Machine-learning estimates, not calculations

surrogate DFT-HSE06 gives a defect pair of Sn on the Si site and Ag on the Si site in α-quartz SiO$_{2}$ a binding energy E$_{b}$ (positive if bound) for Ag$_\text{Si}^{0}$ + Sn$_\text{Si}^{0}$ ⇌ (Ag$_\text{Si}$–Sn$_\text{Si}$)$^{0}$ of 0.48 eV.